ML estimates for known or invented materials.

ML-r2SCAN+rVV10 run on Fm-3m NdSe(100) on Ibam SiSe2(010) (remark: this method failed a lab check) finished: interface separation energy = 0.65 J m⁻²
ML-DFT (r2SCAN) run on Fe [Fm-3m], dilute Ti solute finished: solution enthalpy referenced to the pure solute element = -0.50 eV
ML-DFT (r2SCAN) run on Er3As2P17 [No. 11] (remark: without LO-TO splitting) finished: top zone-centre optical mode = 504 cm^-1
ML-DFT (r2SCAN) run on W(Sb) alloy at 550 K finished: free energy change per solute atom on segregation from the bulk to grain boundaries = -1.84 eV
ML-r2SCAN+rVV10 run on Cs4MnAs2S8 [No. 2], V_As×, As-rich finished: formation energy E_f = 1.94 eV
an ML model of the study of adsorption in HSE06 (starting from r2SCAN's structures) run on CuMoZr3 [Cmcm], (010) surface finished: CO adsorption energy (HSE06) = -3.18 eV
ML-DFT (r2SCAN) run on ZrTi15N16 [No. 229] finished: bulk modulus = 294 GPa
ML-hybrid DFT (HSE06) run on Rb2NaPO4 [No. 198] finished: optical dielectric constant = 2.33
ML-hybrid DFT (HSE06) run on Lu2MgO4 [No. 159] finished: estimated E_gap = 4.97 eV
ML-DFT (r2SCAN) run on face-centered cubic palladium, dilute Mo solute finished: solution enthalpy referenced to the pure solute element = -0.71 eV
ML-DFT (r2SCAN) run on Si3Te4 [Pbam], (110) surface finished: ionization potential (IP) = 4.88 eV
ML-r2SCAN+U and HSE06 run on Pu3Mg10Mn4Tl4CdO28 [No. 83] finished: optical dielectric constant = 4.82